These calculated values have been blurred a little, so none is exact

We ran approximate HSE06 hybrid DFT on the Ti-vacancy pair (TiHf–VHf) in monoclinic HfO2 (remark: the host may rearrange around Ti_Hf–v_Hf(-2); Ti_Hf–v_Hf can rearrange into a lower defect; the host may rearrange around v_Hf(-2)) and found that its binding energy of the complex (Ti_{Hf}^× + V_{Hf}′′ -> (Ti_{Hf}–V_{Hf})′′, positive means attraction) is 0.4 eV.
We ran approximate HSE06 hybrid DFT on the Si-vacancy pair (SiAl–VN) in wurtzite AlN (remark: Si_Al–v_N(+4) may not be converged) and found that its binding energy of the complex (Si_{Al}^• + V_{N}^••• -> (Si_{Al}–V_{N})^••••, positive means attraction) is -1.61 eV.
We ran approximate HSE06 hybrid DFT on the La-Ti pair (LaZr–TiHf) in ordered Hf0.5Zr0.5O2 (No. 7) (ordered alloy) (remark: the host may rearrange around La_Zr–Ti_Hf(+1)) and found that its donor level (0/+1) above Ev is 0.47 eV.
We ran approximate HSE06 hybrid DFT on the Ag-H pair (Ag_{Si}–H_{i}) in diamond cubic Si (No. 227) and found that its binding energy of the complex (EF at the CBM, positive means attraction) is 0.99 eV.